Calculated results with some random noise added

approximate HSE06 predicts that a defect pair of boron replacing gallium and interstitial nitrogen (B_Ga–N_i) in GaN has a pairing energy (isolated defects minus complex) for B_Ga^{×} + N_i^{×} ⇌ (B_Ga-N_i)^{×} of 1.45 eV. approximate HSE06 predicts that a defect pair of germanium replacing aluminum and silicon replacing aluminum (Ge_Al–Si_Al) in α-Al2O3 has a pairing energy (isolated defects minus complex) for Ge_Al′ + Si_Al^{•} ⇌ (Ge_Al-Si_Al)^{×} of 0.42 eV. approximate HSE06 gives cobalt diffusing interstitially in monoclinic HfO2 (net charge 0, unpaired electrons: 1) an E_mig within the (1 0 0) plane of 2.49 eV. approximate r2SCAN gives helium diffusing interstitially in 3C-SiC (net charge 0) an E_mig for 3D diffusion of 1.28 eV. approximate HSE06 predicts that a defect pair of hafnium replacing aluminum and zirconium replacing aluminum (Hf_Al–Zr_Al) in AlN has a (2+/1+) level relative to the valence band maximum of 3.43 eV. approximate HSE06 predicts that the nitrogen–vacancy pair (N_Si–Vac_Si) in Si has a pairing energy (isolated defects minus complex) for N_Si^{•} + Vac_Si^{×} ⇌ (N_Si-Vac_Si)^{•} of 1.96 eV.